ZrFeO$_{4}$ (space group P1, triclinic)
functional: ML-r²SCAN+U
m$_{h}$: 5.5 m_0

Mg$_{7}$CaSr$_{7}$BaO$_{16}$ (space group P-1, triclinic)
functional: ML-r2SCAN
m$_{h}$: 2.55 m_0

C$_{30}$H$_{28}$B$_{2}$N$_{2}$O$_{4}$ (space group P-1, triclinic)
functional: ML-r²SCAN+rVV10
m$_{h}$: 8.0 m_0

Mo$_{2}$TlO$_{2}$Cl$_{7}$ (space group Pmmn, orthorhombic)
functional: ML-r²SCAN+U
m$_{h}$: 6.6 m_0

PbSnLi$_{2}$K$_{2}$O$_{6}$ (space group P-1, triclinic)
functional: ML-r2SCAN
m$_{h}$: 5.1 m_0

In4Ge4Se3S3 (space group P63mc)
functional: ML-r²SCAN+rVV10
m$_{h}$: 0.53 m_0

FeMn$_{2}$NaO$_{6}$ (space group Pnma, orthorhombic)
functional: ML-r²SCAN+U
m$_{h}$: 5.2 m_0

HgCu$_{2}$O$_{4}$ (space group P3, trigonal)
functional: ML-r2SCAN
m$_{h}$: 4.5 m_0

In$_{2}$AgLiTe$_{4}$ (space group I-4, tetragonal)
functional: ML-r²SCAN+rVV10
m$_{h}$: 0.62 m_0

SnK$_{2}$Br$_{6}$ (space group R-3, rhombohedral)
functional: ML-r²SCAN+rVV10
m$_{h}$: 2.21 m_0

C$_{9}$H$_{7}$Cl$_{2}$Mo (space group P-1, triclinic)
functional: ML-r²SCAN+rVV10
m$_{h}$: 13.8 m_0

AgNaK$_{2}$Cl$_{4}$ (space group Imma, orthorhombic)
functional: ML-r²SCAN+rVV10
m$_{h}$: 3.9 m_0

Tl9AcTe6 (space group I4/m)
functional: ML-r²SCAN+rVV10
m$_{h}$: 0.33 m_0

SrBa$_{4}$As$_{4}$ (space group Cmce, orthorhombic)
functional: ML-r2SCAN
m$_{h}$: 0.87 m_0

VCeTlO$_{5}$ (space group C2/c, monoclinic)
functional: ML-r2SCAN
m$_{h}$: 2.18 m_0

ZnSeF$_{6}$ (space group P6$_{3}$/mmc, hexagonal)
functional: ML-r²SCAN+rVV10
m$_{h}$: 1.79 m_0

Ti$_{3}$NiO$_{8}$ (space group Cmmm, orthorhombic)
functional: ML-r²SCAN+U
m$_{h}$: 1.68 m_0

ordered CaTe$_{0.75}$S$_{0.25}$ (space group P4/mmm, tetragonal)
functional: ML-r²SCAN+rVV10
m$_{h}$: 0.59 m_0

LaSiNbO$_{6}$ (space group P-31c, trigonal)
functional: ML-r2SCAN
m$_{h}$: 2.50 m_0

HfIn$_{2}$S$_{3}$ (space group P2$_{1}$/m, monoclinic)
functional: ML-r²SCAN+rVV10
m$_{h}$: 0.39 m_0

ZrLuSbO$_{6}$ (space group P4$_{2}$nm, tetragonal)
functional: ML-r2SCAN
m$_{h}$: 2.03 m_0

PtSiO4 (space group I41/a)
functional: ML-r2SCAN
m$_{h}$: 3.05 m_0

Cs3AsS4 (space group I-43m)
functional: ML-r²SCAN+rVV10
m$_{h}$: 3.5 m_0

LuBaS$_{2}$F (space group P4/nmm, tetragonal)
functional: ML-r²SCAN+rVV10
m$_{h}$: 1.21 m_0

Hg$_{2}$BeMg$_{2}$RbCl$_{7}$ (space group R-3, rhombohedral)
functional: ML-r²SCAN+rVV10
m$_{h}$: 1.77 m_0

BaLiRbF$_{4}$ (space group Cmcm, orthorhombic)
functional: ML-r2SCAN
m$_{h}$: 4.9 m_0

AgYTeS (space group P2$_{1}$, monoclinic)
functional: ML-r²SCAN+rVV10
m$_{h}$: 0.50 m_0

Sr$_{2}$BO$_{3}$Br (space group P-3m1, trigonal)
functional: ML-r2SCAN
m$_{h}$: 2.64 m_0

SbLuTe3 (space group Pnma), carriers: holes
functional: ML-HSE06 with spin-orbit coupling where it matters, averaged at 300 K, over all directions
average effective mass of holes with the HSE06 hybrid functional: 0.59 m_0

Nb2Co2InAg (space group I-42d)
functional: ML-r2SCAN
m$_{h}$: 1.30 m_0

ScY$_{2}$Rb$_{3}$S$_{6}$ (space group C2/m, monoclinic)
functional: ML-r²SCAN+rVV10
m$_{h}$: 0.89 m_0

Al$_{2}$K$_{3}$As$_{3}$ (space group Cmce, orthorhombic)
functional: ML-r²SCAN+rVV10
m$_{h}$: 1.32 m_0